AgAsS₂ (No. 4) was studied in ML-r2SCAN, where its electronic dielectric constant equals 8.